Machine-learning estimates, not calculations

polar orthorhombic HfO2, complex of a N atom occupying an O site and P in place of one O atom by surrogate HSE06 (remark: shallow levels aren't counted) → 0/-2 thermodynamic level below the CBM 2.76 eV
α-Al2O3, N on O's site next to Te on O's site by surrogate HSE06 (remark: shallow levels aren't counted) → transition level below conduction band (+3/+2) 6.74 eV